# A fitted model's guesses for materials that may not exist (not simulated directly)

According to ML-r²SCAN+rVV10 with HSE06 band edges, Fm-3m TiN(100) on Fm-3m GdP(100) (remark: this method failed a lab check; 4f levels left out) has a Schottky barrier height for electrons of -0.21 eV.
At the ML-r²SCAN+rVV10 with HSE06 band edges level, AlB2-type YSi₂ (101̄0)/cubic RbBr (100) (remark: this method failed a lab check) shows a Schottky barrier height for electrons of 2.59 eV.
At the ML-r²SCAN+rVV10 with HSE06 band edges level, monoclinic CuAl (112̄)/trigonal SrMg₂Sb₂ (101̄1) (remark: this method failed a lab check) shows a Schottky barrier height for electrons of 0.61 eV.
According to ML-r²SCAN+rVV10 with HSE06 band edges, tetragonal NbAs (001)/orthorhombic BaTiO₃ (010) (remark: this method failed a lab check) has a Schottky barrier height for electrons of 0.17 eV.
According to ML-r²SCAN+rVV10 with HSE06 band edges, P4/nmm ZrS(001) on P21/c Ba2Bi2O5(100) (remark: this method failed a lab check) has a Schottky barrier height for electrons of 0.11 eV.
According to ML-r²SCAN+rVV10 with HSE06 band edges, bcc Mo (100)/ferroelectric orthorhombic ZrO₂ (100), fit 4 (remark: this method failed a lab check) has a Schottky barrier height for electrons of 1.37 eV.
According to ML-r²SCAN+rVV10 with HSE06 band edges, cubic HfW₂ (111)/tetragonal MnO₂ (110) (remark: this method failed a lab check) has a Schottky barrier height for electrons of 0.09 eV.
According to ML-r²SCAN+rVV10 with HSE06 band edges, hexagonal HfB₂ (112̄0)/tetragonal InGaP₂ (100) [zincblende (110)] (remark: this method failed a lab check) has a Schottky barrier height for electrons of 0.73 eV.
At the ML-r²SCAN+rVV10 with HSE06 band edges level, monoclinic NbAs₂ (201̄)/cubic SrF₂ (111) (remark: this method failed a lab check) shows a Schottky barrier height for electrons of 3.60 eV.
According to ML-r²SCAN+rVV10 with HSE06 band edges, hexagonal YB₂ (101̄1)/tetragonal Cu₂CdSnS₄ (001) (remark: this method failed a lab check) has a Schottky barrier height for electrons of 0.31 eV.
At the ML-r²SCAN+rVV10 with HSE06 band edges level, D022 NbGa₃ (101)/monoclinic Ba₂Bi₂O₅ (100) (remark: this method failed a lab check) shows a Schottky barrier height for electrons of 0.54 eV.
According to ML-r²SCAN+rVV10 with HSE06 band edges, hexagonal PtSb (101̄0)/orthorhombic P (010) (remark: this method failed a lab check) has a Schottky barrier height for electrons of 0.33 eV.
At the ML-r²SCAN+rVV10 with HSE06 band edges level, bcc Cr (100)/cubic Lu₂Ti₂O₇ (110) (remark: this method failed a lab check) shows a Schottky barrier height for electrons of 0.60 eV.
According to ML-r²SCAN+rVV10 with HSE06 band edges, hexagonal TiSe (101̄0)/cubic FeS₂ (100) (remark: this method failed a lab check) has a Schottky barrier height for electrons of 0.42 eV.
According to ML-r²SCAN+rVV10 with HSE06 band edges, rock-salt InTe (111)/cubic SrN₂O₆ (110) (remark: this method failed a lab check) has a Schottky barrier height for electrons of 0.81 eV.
According to ML-r²SCAN+rVV10 with HSE06 band edges, P4/mmm CoPt(100) on Fd-3m La2Zr2O7(110) (remark: this method failed a lab check) has a Schottky barrier height for electrons of 1.89 eV.
At the ML-r²SCAN+rVV10 with HSE06 band edges level, hexagonal TaB₂ (101̄1)/cubic InAs (110) (remark: this method failed a lab check) shows a Schottky barrier height for electrons of -0.52 eV.
At the ML-r²SCAN+rVV10 with HSE06 band edges level, monoclinic TaSb₂ (001)/monoclinic ScAl₃N₄ (010) [wurtzite (11-20)] (remark: this method failed a lab check) shows a Schottky barrier height for electrons of 2.02 eV.
At the ML-r²SCAN+rVV10 with HSE06 band edges level, P21/m Ta2Se3(10-1) on Fm-3m NdN(100) (remark: this method failed a lab check; 4f levels left out) shows a Schottky barrier height for electrons of 0.17 eV.
According to ML-r²SCAN+rVV10 with HSE06 band edges, pyrite-type PdSb₂ (100)/hexagonal CdS (101̄0) (remark: this method failed a lab check) has a Schottky barrier height for electrons of 0.63 eV.
According to ML-r²SCAN+rVV10 with HSE06 band edges, tetragonal Sn (101)/orthorhombic Sb₂S₃ (100) (remark: this method failed a lab check) has a Schottky barrier height for electrons of 0.38 eV.
At the ML-r²SCAN+rVV10 with HSE06 band edges level, Cmcm TiSi2(010) on P6322 CaTa4O11(11-22) (remark: this method failed a lab check) shows a Schottky barrier height for electrons of 0.86 eV.
At the ML-r²SCAN+rVV10 with HSE06 band edges level, α-Al (100)/perovskite NdGaO₃ (001) (remark: this method failed a lab check; 4f levels left out) shows a Schottky barrier height for electrons of 1.42 eV.
At the ML-r²SCAN+rVV10 with HSE06 band edges level, hexagonal Re (0001)/trigonal HfS₂ (0001) (remark: this method failed a lab check) shows a Schottky barrier height for electrons of 0.19 eV.
According to ML-r²SCAN+rVV10 with HSE06 band edges, rhombohedral Sb (0001)/hexagonal AlN (0001)A (remark: this method failed a lab check) has a Schottky barrier height for electrons of 2.15 eV.
At the ML-r²SCAN+rVV10 with HSE06 band edges level, trigonal Sc₂C (0001)/apatite Ca₅P₃O₁₂F (0001) (remark: this method failed a lab check) shows a Schottky barrier height for electrons of 1.90 eV.
According to ML-r²SCAN+rVV10 with HSE06 band edges, hexagonal MoC (101̄0)/γ-Bi₂MoO₆ (110) (remark: this method failed a lab check) has a Schottky barrier height for electrons of 0.55 eV.
According to ML-r²SCAN+rVV10 with HSE06 band edges, Pm-3m BaNbO3(110) on R-3m B6P(10-11) (remark: this method failed a lab check) has a Schottky barrier height for electrons of 1.50 eV.
At the ML-r²SCAN+rVV10 with HSE06 band edges level, CsCl-type PrCd (100)/pyrochlore Lu₂Sn₂O₇ (110) (remark: this method failed a lab check; 4f levels left out) shows a Schottky barrier height for electrons of 0.53 eV.
According to ML-r²SCAN+rVV10 with HSE06 band edges, hexagonal Cd (0001)/orthorhombic ZnSiN₂ (100) (remark: this method failed a lab check) has a Schottky barrier height for electrons of 2.42 eV.
At the ML-r²SCAN+rVV10 with HSE06 band edges level, hexagonal Ti (0001)/cubic GeTe (111) (remark: this method failed a lab check) shows a Schottky barrier height for electrons of 0.07 eV.
According to ML-r²SCAN+rVV10 with HSE06 band edges, CsCl-type PrHg (100)/orthorhombic FeP₂ (001) (remark: this method failed a lab check; 4f levels left out) has a Schottky barrier height for electrons of 0.81 eV.